All results below come from a machine-learned surrogate that estimates what the named method would give; none is a calculation or measurement. Some random noise has been added.

We consider Ni(001)/β-NaFeO2-type LiGaO2(010) with 5.6 N atoms per square nanometre between film and substrate (remark: this method failed a lab check: a work of adhesion's change between two substrates), for which the surrogate r2SCAN+rVV10 work of separation (relaxed, with the impurity staying on whichever surface gives the lower energy) is 1.02 J/m².
The interfacial work of separation that surrogate r2SCAN assigns to the interface between Ca(111) and Sc2O3(110) (bixbyite structure) containing a sheet density of 1.2e15 Al atoms per cm² (remark: not checked against measurements) is 1.6 J/m2.
Based on surrogate r2SCAN+rVV10, the work of adhesion (energy per area to part the interface into relaxed surfaces, leaving the impurity where the energy is lower) for an interface holding 6.6 atoms/nm² of Al between V(110) and Mn5Si3-type Ti5Si3(10-10) (remark: this method has passed no lab check, and failed one on pairs that react) is estimated at 3.36 J/m2.
The value we adopt for the surrogate r2SCAN relaxed work of separation (impurity left on the energetically preferred surface) of calcium hexaboride-type LaB6(111) coated with Ba(110), with an amount of S equivalent to 1/2 ML at the boundary (remark: not checked against measurements) is 1.3 J/m2.
Surrogate r2SCAN puts the relaxed interfacial work of separation for the Ru(0001)/HfO2(001) (tetragonal zirconia structure) stack with F at 6.5 atoms per nm² between the layers (remark: not checked against measurements) at 2.1 J/m2.
Surrogate r2SCAN puts the work of separation (relaxed separated slabs minus the joined interface, per unit area, with the impurity on its preferred side) for the Fe(110)/MnP-type NiGe(210) junction incorporating H impurities at 9.0e14 cm⁻² (remark: not checked against measurements) at about 2.22 J/m².
The film-substrate work of separation (including relaxation, with the impurity remaining on the surface where it is more stable) that surrogate r2SCAN+rVV10 assigns to the Zn(0001)/rutile-type TiO2(110) interface after the addition of 9.1 N atoms per square nanometre (remark: this method failed a lab check: a work of adhesion's change between two substrates) is 0.4 J/m².
Surrogate r2SCAN puts the relaxed work of separation for the Rh(111)/LaAlO3(10-14) (rhombohedral perovskite structure) boundary decorated with Si at a coverage of 0.60 ML (remark: not checked against measurements) at about 1.4 J/m2.
